Calculated results with some random noise added

Calculations on B diffusing interstitially in hcp Co with approximate r2SCAN yield a migration energy for two-dimensional diffusion in the (0 0 1) plane of 0.9 eV.
Calculations on vacancy-mediated Al diffusion on the Sc sublattice in bixbyite Sc2O3 (triply negative) with approximate r2SCAN yield a migration barrier for 3D diffusion of 2.21 eV.
Calculations on Cl diffusing interstitially in diamond-cubic C (singly negative) with approximate r2SCAN (remark: The program warned of excitonic_instability at the lowest form or on the highest hop, so an electronic state may not be the lowest; At the highest saddle the closed shell isn't the lowest electronic state; If the spin changes on the way, to 2 unpaired electrons, the barrier in r2SCAN could be as low as 2.56 eV; If the spin changes on the way, to 2 unpaired electrons, the barrier in HSE06 could be as low as 2.89 eV) yield a migration barrier for 3D diffusion of 2.91 eV.
With approximate r2SCAN, we obtain for He diffusing interstitially in corundum Al2O3 (net charge 0) a migration barrier for 3D diffusion of 2.22 eV.
With approximate r2SCAN, we obtain for Ni diffusing interstitially in monoclinic HfO2 (net charge 0) a migration energy for two-dimensional diffusion in the (1 0 0) plane of 1.93 eV.
Calculations on vanadium diffusing interstitially in zinc-blende GaP (doubly positive, unpaired electrons: 3) with approximate r2SCAN yield a migration barrier for 3D diffusion of 0.87 eV.
With approximate r2SCAN, we obtain for Be diffusing interstitially in diamond-cubic Ge (doubly positive) a migration barrier for 3D diffusion of 0.68 eV.
With approximate r2SCAN, we obtain for Cl diffusing interstitially in zinc-blende ZnSe (singly positive) a migration barrier for 3D diffusion of 0.04 eV.